Zr₃GaClO₃F₈ (space group #20) by ML-G0W0 with spin-orbit coupling → predicted bandgap 6.84 eV
(0 0 1)-oriented Sc₃PtO surface (space group #63) by ML-r2SCAN+rVV10 → E_vac − EF 3.08 eV
(1 2 1)-oriented CsTiSeS₂ surface (space group #2) by an ML model of the study of adsorption in HSE06 (starting from r2SCAN's structures) → HSE06 adsorption energy of F 0.32 eV
ZnSnSbN (space group #9), lithium on the zinc site (Li_Zn), in the growth that favours it most by ML-r2SCAN+rVV10 with HSE06 band edges (remark: further charges may be stable) → energy of defect formation with the Fermi level at the gap centre 0.85 eV